VCuCa (P-3m1)
functional: ML-r²SCAN+rVV10
bulk modulus K: 42 GPa